# Approximate values from a learned model for real and hypothetical materials

monoclinic K4ZrB3SbS10 (space group P21/c)
functional: ML-r²SCAN+rVV10
total magnetic moment per atom: 0.000 μB/atom

monoclinic LaWO4Cl (space group C2/m)
functional: ML-r2SCAN
total magnetic moment per atom: 0.000 μB/atom